Estimates, from a fitted model

Columns: ML-estimated bulk modulus B [GPa]; ML-estimated enthalpy of formation [eV/atom]; ML-estimated atomic volume Ω [Å³]; ML-estimated linear thermal expansion coefficient [10⁻⁶/K]; ML-estimated thermal conductivity λ [W/(m K)]
V0.1Mn0.9B2 = 190 -0.30 7.9 8.5 33
Al12Ru = 90 -0.20 16.4 16.8 40
CsCoCl4 = 14 -1.43 29 29.9 0.8
Sc0.9Ce0.1F3.1 = 63 -4.22 16.2 -1.5 6.1
O3TlZn = 160 -1.13 12.2 9.0 4.8
As3Mn5 = 69 -0.32 15.9 22.9 3.7
Be3Al1.98Cr0.02Si6O18 = 180 -3.18 11.8 -0.2 10
NdSbAsO0.95F0.05 = 73 -1.84 22 13.9 3.0
Mn7Rb = 57 0.02 17.2 23.7 3.8
As4ClO13Pb2Y = 64 -1.79 14.8 12.1 1.3
Ge4Sc9 = 80 -0.83 21 12.2 3.2
ClLaO2Sr = 72 -3.39 20 14.0 2.4
AlGeNTi3 = 170 -1.08 13.7 9.4 10
C2Os = 380 0.23 9.4 3.6 73
ClCrSe = 23 -1.04 21 17.2 4.5
Li6Nb3O10Ta2 = 150 -2.56 9.7 12.8 4.8
Zn0.3Pb0.7S (Fm-3m, #225) = 43 -0.61 24 18.7 0.78
MnAgSb (F-43m) = 54 -0.07 22 16.5 1.8
Co4LaSb12 = 90 -0.28 23 11.5 3.7
Zr2.86V3.5O0.5 = 140 -0.44 17.0 7.9 6.3
AsPt2 (Pnma, #62) = 190 -0.28 15.7 10.9 9
Be0.94Al0.06 = 110 -0.04 8.6 10.4 100
Zn0.3Mg1.7SiO4 = 140 -3.11 10.5 7.9 4.4
CLi3 = 35 -0.08 13.1 24.9 18
Be0.98Cu0.02H4NF3 (Pc, #7) = 18 -1.73 8.9 25.2 2.2
Ti5.99Co0.01AlSiC4 = 170 -0.89 12.3 9.5 27
Mn0.85Cu0.15GeO3 (R-3, #148) = 170 -1.96 10.8 6.5 5.4
AsBaKO4 = 52 -2.42 16.5 21.3 1.9
AgCaF7Ni2 = 80 -2.58 12.6 16.4 1.6
Cs2Mg(CO3)2 = 40 -2.14 15.5 23.4 1.7
K0.8Li0.2MgBO3 = 70 -2.76 12.1 15.7 2.3
Ge4Sr = 56 -0.30 22 15.9 9